Surrogate-model predictions

crystal, method, remark, work of separation [J/m²]
hcp Tl (0001) with an orthorhombic CaTi2O4 (021) overlayer, ML-predicted r2SCAN+rVV10, -, 1.65
Mg (0001) deposited on TaN-terminated Ta2N (11−21), ML-predicted r2SCAN+rVV10, "this method has passed no lab check, and failed one on pairs that react", 2.54
orthorhombic IrSi (101) with a tetragonal TaP (001) overlayer, ML-predicted r2SCAN+rVV10, -, 4.71
WC-type MoP (10-10) with a fcc Pb (100) overlayer, ML-predicted r2SCAN+rVV10, -, 1.33
tetragonal Nb5Si3 (110) with a trigonal Ti6O (0001) overlayer, ML-predicted r2SCAN+rVV10, -, 4.89
ε-Cu15Si4 (100) with a cubic ZrC (100) overlayer, ML-predicted r2SCAN+rVV10, -, 2.75
Cmcm Nb2B3(010) on I4/mmm SnF4(001), ML-predicted r2SCAN+rVV10, this method failed a lab check: work of separation, 2.66
β′-TaRu (111) with a tetragonal MoSi2 (001) overlayer, ML-predicted r2SCAN+rVV10, -, 4.7
Im-3m V(100) on P6222 NbGe2(10-10), ML-predicted r2SCAN+rVV10, -, 3.85
R-3m LiPb(10-11) on P63/mmc Ta2GaC(0001), ML-predicted r2SCAN+rVV10, -, 2.65
hexagonal Hf (10-11) with a hexagonal Mg (10-11) overlayer, ML-predicted r2SCAN+rVV10, -, 2.8
orthorhombic Cs2Se3 (110) with a bcc Ta (110) overlayer, ML-predicted r2SCAN+rVV10, this method failed a lab check: work of separation, 1.31
tetragonal Cu2CdSiTe4 (103) with a rhombohedral Ni3Se2 (11-20) overlayer, ML-predicted r2SCAN+rVV10, this method failed a lab check: work of separation, 1.56
Fm-3m ZrO2(110) on Pca21 HfO2(110), ML-predicted r2SCAN+rVV10, -, 3.76
Ce (001) deposited on Sc2O3 (110), ML-predicted r2SCAN+rVV10, this method failed a lab check: a work of adhesion's change between two substrates, 1.41
cubic Ca (110) with a bcc W (111) overlayer, ML-predicted r2SCAN+rVV10, -, 2.41